Output of a DFT surrogate for real and hypothetical materials:

[ML-r²SCAN with HSE06 band edges] Ca3Cu2Zn2As4 (No. 164), substitutional Li impurity at the Ca site, at the chemical potential limit most favorable to the defect (remark: further charges may be stable): formation energy for EF in the middle of the band gap = -0.4 eV